Surrogate-model predictions

Task: estimate the estimated HSE06 result for a substitutional zirconium impurity complexed with a lithium interstitial defect in elemental silicon-I.
Answer: binding energy (positive if they attract) (Fermi level at mid-gap) 0.18 eV

Task: estimate the ML-estimated HSE06 result for gallium-site magnesium complexed with a carbon interstitial defect in wurtzite gallium mononitride (space group P6_3mc, hexagonal).
Answer: binding energy (positive if they attract) (Fermi level at the conduction band's bottom) 0.28 eV